Machine-learning estimates, not calculations

Within surrogate r²SCAN+rVV10, the cubic YB12 (111)/hexagonal SrPd5 (0001) interface is found to have a work of separation of 4.62 J/m².

Within surrogate r²SCAN+rVV10, the cubic ScB12 (100)/tetragonal NbGa3 (001) interface is found to have a work of separation of 3.45 J/m².

Pnma SrRuO3(100) on Pnma GdScO3(001) was studied in surrogate r²SCAN+rVV10 (remark: this method failed a lab check: work of separation), where its work of separation equals 3.73 J/m².

the tetragonal MoSi2 (101)/cubic Cu (111) interface was studied in surrogate r²SCAN+rVV10, where its work of separation equals 3.53 J/m².

the tetragonal TbVO4 (110)/tetragonal LuVO4 (110) interface was studied in surrogate r²SCAN+rVV10, where its work of separation equals 1.41 J/m².

Within surrogate r²SCAN+rVV10, Pm-3m YPd3(110) on Cmcm Pd3Te2(010) is found to have a work of separation of 2.7 J/m².

Within surrogate r²SCAN+rVV10, the tetragonal Hf2Si (001)/hexagonal Nb3S4 (10-10) interface is found to have a work of separation of 2.73 J/m².

Within surrogate r²SCAN+rVV10, the hexagonal Ti (0001)/cubic V3Sb (100) interface is found to have a work of separation of 4.38 J/m².

Within surrogate r²SCAN+rVV10, P6/mmm Li3N(10-10) on Cmc21 HfGeTe4(010) is found to have a work of separation of 0.43 J/m².

Within surrogate r²SCAN+rVV10, the cubic LaMg (110)/orthorhombic ZnAs (010) interface (remark: this method failed a lab check: work of separation) is found to have a work of separation of 2 J/m².

the tetragonal BaWO4 (001)/orthorhombic SrZrO3 (101) interface was studied in surrogate r²SCAN+rVV10, where its work of separation equals 1.34 J/m².

Within surrogate r²SCAN+rVV10, the cubic HfC (100)/orthorhombic Ni2Si (001) interface is found to have a work of separation of 2.87 J/m².

Within surrogate r²SCAN+rVV10, the cubic RuSi (110)/cubic TlBr (110) interface is found to have a work of separation of 0.81 J/m².

Within surrogate r²SCAN+rVV10, Mo(110) on PdCoO2(01−12) (delafossite structure) (remark: this method has passed no lab check, and failed one on pairs that react) is found to have a work of separation of 3.61 J/m².

the hexagonal Tc (0001)/monoclinic Pt6Si5 (001) interface was studied in surrogate r²SCAN+rVV10, where its work of separation equals 4.18 J/m².

P4/mbm Ta3B2(100) on Pbcn W2C(010) was studied in surrogate r²SCAN+rVV10, where its work of separation equals 5.46 J/m².

Within surrogate r²SCAN+rVV10, Pm-3m Sc3InN(100) on I-43d Cu15Si4(100) is found to have a work of separation of 2.82 J/m².

Within surrogate r²SCAN+rVV10, the cubic PbS (110)/cubic Rb2SnCl6 (110) interface is found to have a work of separation of 0.24 J/m².

the PbF2 (110) (fluorite structure)/Al (001) interface was studied in surrogate r²SCAN+rVV10 (remark: this method failed a lab check: a work of adhesion's change between two substrates), where its work of separation equals 0.84 J/m².

Within surrogate r²SCAN+rVV10, the cubic Cu3Au (100)/cubic CsH (110) interface (remark: this method failed a lab check: work of separation) is found to have a work of separation of 0.98 J/m².

the TaN (10-10) (P-62m)/orthorhombic BaSiN2 (010) interface was studied in surrogate r²SCAN+rVV10 (remark: this method failed a lab check: work of separation), where its work of separation equals 1.03 J/m².

the orthorhombic YGe (010)/trigonal Mg4Nb2O9 (0001) interface was studied in surrogate r²SCAN+rVV10 (remark: this method failed a lab check: work of separation), where its work of separation equals 1.28 J/m².

Within surrogate r²SCAN+rVV10, the hexagonal ZnO (10-10)/orthorhombic TlF (100) interface is found to have a work of separation of 0.52 J/m².

Within surrogate r²SCAN+rVV10, the tetragonal CaWO4 (001)/orthorhombic MgSiN2 (010) interface is found to have a work of separation of 2.36 J/m².